None of the values below was calculated or measured; each is a machine-learned estimate of what the named method would yield. Some random noise has been added.

At the surrogate r2SCAN level, the relaxed separation work (lower of the values for leaving the impurity on the film or on the substrate) for Pt(111)/Nb2O5(111) (B-type pentoxide structure) with an amount of F equivalent to 0.93 ML between film and substrate (remark: not checked against measurements) is about 0.5 J/m².
For a system consisting of the B_i defect next to a single Al interstitial in Si3N4, the surrogate HSE06 binding energy (separated minus paired, all defects neutral) is 2.4 eV.
The short answer is that the surrogate r2SCAN+rVV10 relaxed film-substrate work of separation for TiN(001) in contact with AlF3(01-12) (rhombohedral trifluoride structure) across an interface containing 2.1e14 atoms/cm² of Ti (remark: this method failed a lab check: a work of adhesion's change between two substrates) is 0.87 J/m².
The relaxed interfacial work of separation for the TiN(001)/MoB(112) (α-MoB structure) junction incorporating 9.1 atoms of C per square nanometre (remark: this method has passed no lab check, and failed one on pairs that react), according to surrogate r2SCAN+rVV10, is about 1.4 J/m².
Method: surrogate r2SCAN; property: work of adhesion (energy per area to part the interface into relaxed surfaces, leaving the impurity where the energy is lower); structure: Sn(100)/β-YF3-type YF3(001) with a sheet density of 5.7e14 F atoms per cm² between film and substrate (remark: not checked against measurements); value: 0.8 J/m2.
The predicted solute segregation energy (energy with the dopant at its preferred interface site less that with it in the semiconductor) for the HfIr3/Si(111) heterointerface hosting interstitial Ni (remark: an idealized interface), using surrogate r2SCAN, is -1.7 eV.
Based on surrogate HSE06, the neutral-pair binding energy for a pair of adjacent defects in germanium comprising a single Co atom replacing Ge and one Ca atom in place of a host Ge atom is estimated at 1.2 eV.
We consider the H_i defect at the interface between ScGe and SiGe(110) (remark: an idealized interface), for which the surrogate r2SCAN interfacial segregation energy (energy at the preferred interface site, taking the semiconductor interior as zero) is -1.7 eV.
In surrogate r2SCAN, the dopant segregation energy (best interface site relative to the semiconductor interior, negative if the interface is preferred) associated with Mg on the Ge sublattice at the interface between TaSi2 and Ge(110) (remark: an idealized interface) is about -1.5 eV.
The surrogate r2SCAN+rVV10 result for the interfacial work of separation of Sn(100) bonded to Co-ended FeSi-type CoSi(111) with Cl impurities at 1.4e15 cm⁻² in between (remark: this method has passed no lab check, and failed one on pairs that react) is 1.1 J/m2.
Our surrogate HSE06 estimate of the neutral-pair binding energy for a pair of adjacent defects in InP comprising the Te-on-P substitution and the B_In substitutional defect is 0.8 eV.
The surrogate HSE06 neutral complex binding energy for a pair of adjacent defects in Si comprising a substitutional vanadium atom and Sc occupying one Si site is 2.9 eV.
The pair binding energy (energy of the isolated neutral defects minus that of the neutral pair) obtained with surrogate HSE06 for Ca substituting for Si and the Sr-on-Ge substitution in adjacent positions in the SiGe, ordered as zinc blende (the real alloy is random) lattice is 2.6 eV.
